| Compound | Symmetry | Method | Highest shear-mode piezoelectric charge coefficient [pC/N] |
|---|---|---|---|
| Na₃Sr₃InP₄ | P6₃mc | ML-r2SCAN+rVV10 and r2SCAN | 11.0 |
| CaGa₂As₂O₇ | R32 | ML-r2SCAN meta-GGA | 2.80 |
| BaGaBO4 | C2 | ML-r2SCAN meta-GGA | 13.5 |
| Y3RuO7 | Amm2 | ML-r2SCAN and HSE06 | 35 |